All results below come from a machine-learned surrogate that estimates what the named method would give; none is a calculation or measurement. Some random noise has been added.

Note on Mn at an interstitial site next to a W dopant on a Ga site in GaAs (gallium arsenide): binding energy (positive if they attract) (between neutral defects) with ML-predicted HSE06 hybrid DFT is 1.64 eV.
Property: cumulative binding energy; system: the ZnAl2V complex in Si-I (remark: all defects neutral); ML-predicted HSE06 hybrid DFT value: 4.0 eV.
ML-predicted r2SCAN meta-GGA best-site segregation energy (interface minus semiconductor interior) for the Nb_i defect where NbCrN meets Si(001) (remark: an idealized interface): about -2.78 eV.
Question: For Au(111) deposited over P at a coverage of 0.81 ML on rock salt-type NbN(001) (remark: this method has passed no lab check, and failed one on pairs that react), what is the work of separation (relaxed, with the impurity staying on whichever surface gives the lower energy) in ML-predicted r2SCAN+rVV10? Answer: about 1.1 J/m^2.
At the ML-predicted r2SCAN meta-GGA level, the relaxed film-substrate work of separation for the Ni(111)-on-bismite-type Bi<sub>2</sub>O<sub>3</sub>(-101) interface carrying 5.0e14 B atoms per square centimetre (remark: not checked against measurements) is 1.1 J/m^2.
In this work, the bulk-to-interface segregation energy for NbIr<sub>3</sub> (relaxed from COD 1538111) on Ge(110) with an extra Zn atom between lattice sites at the interface (remark: an idealized interface) at the ML-predicted r2SCAN meta-GGA level is -2.46 eV.
ML-predicted HSE06 hybrid DFT | Se replacing P complexed with Sb replacing P in InP (indium phosphide) | pairing energy for neutral pair from neutral constituents (> 0 is attractive) | 0.20 eV
When the Ta(110)/C-ended antiperovskite-type Ti<sub>3</sub>AlC(111) stack with 0.29 ML of H between the layers (remark: this method has passed no lab check, and failed one on pairs that react) is treated with ML-predicted r2SCAN+rVV10, the work of separation (relaxed separated slabs minus the joined interface, per unit area, with the impurity on its preferred side) is about 5.00 J/m^2.
With exchange and correlation described by ML-predicted HSE06 hybrid DFT, the binding energy of the complex (energy cost of separating the pair) for neutral defects for the H_i–Al_i complex in 2H-WSe2 is 0.8 eV.
